## AuGa2Pd2Sc (P-3m1)
ML-r²SCAN results
longitudinal speed of sound: 4.15 km s⁻¹

## AlCr2TiGe4 (Imma)
ML-r²SCAN results
energy advantage of parallel spin alignment over the best alternative arrangement: -68 meV per magnetic atom

## In2Pd9Zn (P4/mmm)
ML-r²SCAN results
C11: 180 GPa

## BaLi2MnO4 (Pc)
ML-r2SCAN and HSE06 results
maximum g_33 over all directions: 96 mV m/N

## HfW2(110) contact on MgSe(100)
ML-r2SCAN+rVV10 with HSE06 band edges results
remark: this method failed a lab check
hole barrier height: 2.31 eV

## Ba5Bi2Sb2 (Cmce)
ML-HSE results
predicted minimum direct band gap: 0.85 eV

## BiSr (P6_3/mmc)
ML-r2SCAN+rVV10 results
remark: probably metallic, and in good metals electrons carry most of the heat
κ_ph,min: 0.313 W m-1 K-1

## GeO3Zn3 (C2/m)
ML-r²SCAN results
N(E_F): 0.0531 per eV per atom

## S4Se2Ta3 (C2/m)
ML-r2SCAN+rVV10 results
formation energy E_f calculated with spin–orbit coupling (SOC): -1.05 eV/atom

## Sr3InTe4Cl (I4/mcm), In vacancy, in the growth that favours it most
ML-r2SCAN+rVV10 with HSE06 band edges results
remark: further charges may be stable
ΔE_f(q = +2) with the Fermi energy at the VBM: 0.93 eV

## Mg2Ga3IrP4 (P-4m2)
ML-r²SCAN results
formation energy E_f calculated with spin–orbit coupling (SOC): -0.39 eV/atom

## O48TiW2Zr21 (P1)
ML-r2SCAN with spin–orbit coupling results
magnitude of the conduction-band spin splitting: 0.4 meV